Surrogate-model predictions

{"formula": "monoclinic HfO2", "sg": "P21/c", "case": "Nb on Hf's site next to W on Hf's site", "xc": "ML-predicted HSE06", "remark": "shallow levels aren't counted", "(0/+) defect level above the top of the valence band [eV]": 3.75}
{"formula": "α-quartz silica", "sg": "P3₂21, no. 154", "case": "Cd–Sn defect pair (Cd(Si)–Sn(Si))", "xc": "surrogate HSE06", "remark": "shallow levels aren't counted", "(0/+) defect level above the top of the valence band [eV]": 0.45}
{"formula": "HZO", "sg": "Pc, no. 7", "case": "Be–Lu defect pair (Be(Zr)–Lu(Hf)), an ordered alloy", "xc": "estimated HSE06", "remark": "shallow levels aren't counted", "(0/+) defect level above the top of the valence band [eV]": 0.85}
{"formula": "4H-silicon carbide", "case": "Cl–Cl defect pair (Cl(C)–Cl(C))", "xc": "estimated HSE06", "remark": "shallow levels aren't counted", "(2+/3+) defect level above the top of the valence band [eV]": 1.49}
{"formula": "α-alumina", "case": "C–S defect pair (C(Al)–S(O))", "xc": "estimated HSE06", "remark": "shallow levels aren't counted", "(5-/3-) defect level above the top of the valence band [eV]": 7.41}
{"formula": "silicon", "case": "Si interstitial neighboring interstitial vanadium", "xc": "estimated HSE06", "remark": "shallow levels aren't counted", "(0/+) defect level above the top of the valence band [eV]": 0.78}
{"formula": "C", "sg": "Fd-3m", "case": "P on C's site next to interstitial Cr", "xc": "ML-predicted HSE06", "remark": "shallow levels aren't counted", "(2+/3+) defect level above the top of the valence band [eV]": 0.69}
{"formula": "beta-gallium oxide", "case": "Cl–Mo defect pair (Cl(O)–Mo(Ga))", "xc": "ML-HSE06", "remark": "shallow levels aren't counted", "(3+/4+) defect level above the top of the valence band [eV]": 1.02}
{"formula": "rutile tin dioxide", "case": "Be–Be defect pair (Be(Sn)–Be(Sn))", "xc": "estimated HSE06", "remark": "shallow levels aren't counted", "(2-/-) defect level above the top of the valence band [eV]": 1.68}
{"formula": "2H-tungsten diselenide", "case": "Zn–C defect pair (Zn(W)–Cᵢ)", "xc": "ML-HSE06", "remark": "shallow levels aren't counted", "(0/+) defect level above the top of the valence band [eV]": 0.05}
{"formula": "magnesium oxide", "case": "Sn–Ti defect pair (Sn(Mg)–Ti(Mg))", "xc": "ML-predicted HSE06", "remark": "shallow levels aren't counted", "(2+/3+) defect level above the top of the valence band [eV]": 3.91}
{"formula": "gallium nitride", "case": "Ge–Li defect pair (Ge(Ga)–Liᵢ)", "xc": "ML-HSE06", "remark": "shallow levels aren't counted", "(0/2+) defect level above the top of the valence band [eV]": 3.19}
{"formula": "disilicon dinitride oxide", "sg": "Cmc2₁, no. 36", "case": "F–K defect pair (F(O)–Kᵢ)", "xc": "surrogate HSE06", "remark": "shallow levels aren't counted", "(2-/0) defect level above the top of the valence band [eV]": 6.16}
{"formula": "h-boron nitride", "case": "B–In defect pair (B(N)–In(B))", "xc": "surrogate HSE06", "remark": "shallow levels aren't counted", "(-/0) defect level above the top of the valence band [eV]": 3.42}
{"formula": "aluminum arsenide", "case": "Ta–Te defect pair (Ta(Al)–Te(As))", "xc": "estimated HSE06", "remark": "shallow levels aren't counted", "(+/2+) defect level above the top of the valence band [eV]": 0.76}
{"formula": "gallium arsenide", "case": "vacancy–Fe defect pair (V(Ga)–Feᵢ)", "xc": "ML-predicted HSE06", "remark": "shallow levels aren't counted", "(-/0) defect level above the top of the valence band [eV]": 0.18}
{"formula": "tetragonal strontium titanate", "sg": "I4/mcm, no. 140", "case": "La–Te defect pair (La(Sr)–Te(O))", "xc": "ML-estimated HSE06", "remark": "shallow levels aren't counted", "(+/3+) defect level above the top of the valence band [eV]": 1.47}
{"formula": "beta-silicon nitride", "case": "Sn–Te defect pair (Sn(Si)–Te(N))", "xc": "surrogate HSE06", "remark": "shallow levels aren't counted", "(2-/-) defect level above the top of the valence band [eV]": 5.65}
{"formula": "germanium", "case": "Pt–H defect pair (Pt(Ge)–Hᵢ)", "xc": "ML-HSE06", "remark": "shallow levels aren't counted", "(0/+) defect level above the top of the valence band [eV]": 0.06}
{"formula": "aluminum nitride", "case": "Re–S defect pair (Re(Al)–S(N))", "xc": "ML-estimated HSE06", "remark": "shallow levels aren't counted", "(-/0) defect level above the top of the valence band [eV]": 5.3}
{"formula": "anatase titanium dioxide", "sg": "I4₁/amd, no. 141", "case": "F–Zn defect pair (F(O)–Zn(Ti))", "xc": "surrogate HSE06", "remark": "shallow levels aren't counted", "(-/+) defect level above the top of the valence band [eV]": 1.07}
{"formula": "bixbyite indium oxide", "sg": "Ia-3, no. 206", "case": "Mo–H defect pair (Mo(In)–Hᵢ)", "xc": "ML-HSE06", "remark": "shallow levels aren't counted", "(2+/3+) defect level above the top of the valence band [eV]": 1.98}
{"formula": "monoclinic zirconia", "sg": "P2₁/c, no. 14", "case": "oxygen divacancy (V(O)–V(O))", "xc": "ML-estimated HSE06", "remark": "shallow levels aren't counted", "(2-/-) defect level above the top of the valence band [eV]": 5.05}
{"formula": "bromellite (beryllium oxide)", "case": "Cd–Cu defect pair (Cd(Be)–Cu(Be))", "xc": "ML-predicted HSE06", "remark": "shallow levels aren't counted", "(-/0) defect level above the top of the valence band [eV]": 4.03}